Estimates from a network trained on simulations (not calculations).

We ran ML-r2SCAN and HSE06 on monoclinic MoBaO3F2 (space group P2_1/m) and found that its electronic permittivity is 3.10.
When orthorhombic Cs2PrF5 (cesium praseodymium fluoride) (space group Pcca) is calculated with ML-DFT-r2SCAN, the electronic permittivity is 2.33.
We ran ML-DFT-HSE06 on tetragonal CaAg2Ti4O12 (calcium silver titanium oxide) (space group P4/nbm) and found that its electronic permittivity is 6.22.
When monoclinic NbTiMgLiO6 (space group C2/m) is calculated with ML-DFT-HSE06, the electronic permittivity is 3.89.